Estimated by a model fitted to DFT

crystal & functional & remark & result \\
\hline
P42/nmc ZrO2(001) on Pnma Ca2Ge(100) & ML-r2SCAN+rVV10 & - & work of interfacial separation 1.3 J/m^2 \\
titanium(0001) deposited on hafnium germanate (001) (scheelite structure) & ML-r2SCAN+rVV10 & this method failed a lab check: a work of adhesion's change between two substrates & work of separation (WoS) 4.2 J/m^2 \\
Re(0001) on W2B(101) (CuAl2 structure) & ML-r2SCAN+rVV10 & this method has passed no lab check, and failed one on pairs that react & work of separation (WoS) 5.5 J/m^2 \\
cubic YNiBi(100) on an orthorhombic potassium peroxide (010) substrate & ML-r2SCAN+rVV10 & - & work of interfacial separation 1.9 J/m^2 \\
cubic LaZn(110) on a cubic tetrairon nitride (100) substrate & ML-r2SCAN+rVV10 & - & work of interfacial separation 2.8 J/m^2 \\
hexagonal hafnium diboride (11$\bar{2}$0) on a bcc vanadium(111) substrate & ML-r2SCAN+rVV10 & - & work of interfacial separation 5.6 J/m^2 \\
perovskite lanthanum rhodate (100) on a cubic cesium lead chloride (110) substrate & ML-r2SCAN+rVV10 & - & work of interfacial separation 1.1 J/m^2 \\
tetragonal zinc gallium telluride (100) on a rock-salt magnesium oxide (100) substrate & ML-r2SCAN+rVV10 & - & work of interfacial separation 0.2 J/m^2 \\
NaCl-type thorium monoselenide (100) on an orthorhombic Pt$_2$Ge$_3$(100) substrate & ML-r2SCAN+rVV10 & - & work of interfacial separation 2.1 J/m^2 \\
rhombohedral KYS$_2$(10$\bar{1}$4) on a trigonal tellurium(10$\bar{1}$0) substrate & ML-r2SCAN+rVV10 & - & work of interfacial separation 0.4 J/m^2 \\
Pm-3m YbIn(110) on Pnma PtSi(101) & ML-r2SCAN+rVV10 & - & work of interfacial separation 2.8 J/m^2 \\
trigonal lithium hexafluorozirconate (10$\bar{1}$0) on a cubic Ca$_3$SnO(100) substrate & ML-r2SCAN+rVV10 & - & work of interfacial separation 0.7 J/m^2 \\
tetragonal Si$_3$Ge(110) [diamond structure (100)] on a perovskite calcium stannate (010) substrate & ML-r2SCAN+rVV10 & - & work of interfacial separation 2.6 J/m^2 \\
L21 Co$_2$FeAl(110) on a fcc platinum(100) substrate & ML-r2SCAN+rVV10 & - & work of interfacial separation 4.8 J/m^2 \\
P63/mmc V2GaC(0001) on I4/mcm Ta2B(101) & ML-r2SCAN+rVV10 & - & work of interfacial separation 4.9 J/m^2 \\
α-Ta(110) on a hexagonal lanthanum fluoride selenide (0001) substrate & ML-r2SCAN+rVV10 & this method failed a lab check: work of separation & work of interfacial separation 1.1 J/m^2 \\